Neither calculated nor measured, every value below is a machine-learned model's estimate of what the named method would find. Some random noise has been added.

For F at an interstitial site at the plane of contact between amorphous Nb0.9Ti0.1O2.45 and SiGe(001) (remark: an idealized interface; a learned potential made the glass), the estimated r2SCAN minimum segregation energy (interface minus semiconductor interior, at the most favourable site) is -1.7 eV.
Estimated r2SCAN interface segregation energy (lowest-energy interface site minus semiconductor bulk site) for an interstitial Ta atom at the interface that Ge(001) forms with NiSi (MnP type) (remark: an idealized interface): -2.5 eV.
For reference, the estimated r2SCAN segregation energy per dopant atom for Zn on a host lattice site placed at the C49-TiSi2-on-SiGe(001) interface (remark: an idealized interface) is about -1.11 eV.
We consider Zn on the Si sublattice sitting between the Tm film and the SiGe(110) surface (remark: an idealized interface), for which the estimated r2SCAN interface segregation energy is about -1.3 eV.
For a single Zn interstitial at an interface site in the Pt/Si(001) stack (remark: an idealized interface), the estimated r2SCAN dopant segregation energy is -2.65 eV.
In the estimated r2SCAN description of substitutional Sb on the Si site at the buried interface of Pt3Sn-covered Si(001) (remark: an idealized interface), the dopant segregation energy (best interface site relative to the semiconductor interior, negative if the interface is preferred) is -1.16 eV.
